# Machine-learning estimates for possibly hypothetical materials (not simulated directly)

[ML-r2SCAN+rVV10 with HSE06 band edges] ML HfSe₂/VTe₂ interface (remark: this method failed a lab check): electron Schottky barrier = 0.3 eV
[ML-r2SCAN+rVV10 with HSE06 band edges] ML PbI₂/Y (0001) interface (remark: this method failed a lab check): electron Schottky barrier = 1.2 eV
[ML-r2SCAN+rVV10 with HSE06 band edges] ML WSi₂N₄/Zn (0001) interface (remark: this method failed a lab check): electron Schottky barrier = 1.0 eV
[ML-r2SCAN+rVV10 with HSE06 band edges] ML α-In₂Se₃ (tetrahedral In down)/Nb (110) interface (remark: this method failed a lab check): electron Schottky barrier = 0.5 eV
[ML-r2SCAN+rVV10 with HSE06 band edges] ML PdSe₂/PtTe₂ interface (remark: this method failed a lab check): electron Schottky barrier = 0.8 eV
[ML-r2SCAN+rVV10 with HSE06 band edges] ML PbI₂/Cd (0001) interface (remark: this method failed a lab check): electron Schottky barrier = -0.3 eV
[ML-r2SCAN+rVV10 with HSE06 band edges] monolayer MoS2 on Mg(10-10) (remark: this method failed a lab check): electron Schottky barrier = 0.3 eV
[ML-r2SCAN+rVV10 with HSE06 band edges] ML BiOI/Ti₂CCl₂ interface (remark: this method failed a lab check): electron Schottky barrier = 0.0 eV
[ML-r2SCAN+rVV10 with HSE06 band edges] ML PtSe₂/Ag (100) interface (remark: this method failed a lab check): electron Schottky barrier = 0.8 eV
[ML-r2SCAN+rVV10 with HSE06 band edges] ML SnS₂/Sb (011̄2) interface (remark: this method failed a lab check): electron Schottky barrier = 0.2 eV
[ML-r2SCAN+rVV10 with HSE06 band edges] ML ZrSe₃/Ti₃C₂Cl₂ interface (remark: this method failed a lab check): electron Schottky barrier = 0.4 eV
[ML-r2SCAN+rVV10 with HSE06 band edges] ML WSSe (Se side down)/In (101) interface (remark: this method failed a lab check): electron Schottky barrier = 0.7 eV
[ML-r2SCAN+rVV10 with HSE06 band edges] ML PtSe₂/VSe₂ interface (remark: this method failed a lab check): electron Schottky barrier = 1.0 eV
[ML-r2SCAN+rVV10 with HSE06 band edges] ML GeS/Pd (110) interface (remark: this method failed a lab check): electron Schottky barrier = 1.1 eV
[ML-r2SCAN+rVV10 with HSE06 band edges] ML PbI₂/TiN (110) interface (remark: this method failed a lab check): electron Schottky barrier = 0.6 eV
[ML-r2SCAN+rVV10 with HSE06 band edges] ML HfS₂/AuIn₂ (111) interface (remark: this method failed a lab check): electron Schottky barrier = 0.3 eV
[ML-r2SCAN+rVV10 with HSE06 band edges] ML InSe/Mo (110) interface (remark: this method failed a lab check): electron Schottky barrier = 1.0 eV
[ML-r2SCAN+rVV10 with HSE06 band edges] ML ZrNCl/Ru (101̄0) interface (remark: this method failed a lab check): electron Schottky barrier = 0.1 eV
[ML-r2SCAN+rVV10 with HSE06 band edges] ML antimonene/TaN (100) interface (remark: this method failed a lab check): electron Schottky barrier = 0.8 eV
[ML-r2SCAN+rVV10 with HSE06 band edges] ML WS₂/Ir (111) interface (remark: this method failed a lab check): electron Schottky barrier = 0.9 eV
[ML-r2SCAN+rVV10 with HSE06 band edges] ML MoSe₂/Bi (011̄2) interface (remark: this method failed a lab check): electron Schottky barrier = 0.6 eV
[ML-r2SCAN+rVV10 with HSE06 band edges] ML GaTe/PdTe₂ interface (remark: this method failed a lab check): electron Schottky barrier = 1.0 eV
[ML-r2SCAN+rVV10 with HSE06 band edges] ML h-BN/Ir (100) interface (remark: this method failed a lab check): electron Schottky barrier = 3.8 eV
[ML-r2SCAN+rVV10 with HSE06 band edges] ML α-In₂Se₃ (octahedral In down)/Mo (111) interface (remark: this method failed a lab check): electron Schottky barrier = -0.1 eV